Formula & Symmetry & Case & Theory & Remark & E_form (EF at midgap) [eV] \\
\hline
Sr2DyNbO6 & P21/c & Li on Sr's site, in the growth that favours it most & ML-r2SCAN with HSE06 band edges & further charges may be stable & 0.78 \\
SrCu₂GeS₄ & P3₂21 & bismuth substituting for strontium, at the allowed chemical potentials that minimize its formation energy & ML-r2SCAN with HSE06 band edges & further charges may be stable & 1.07 \\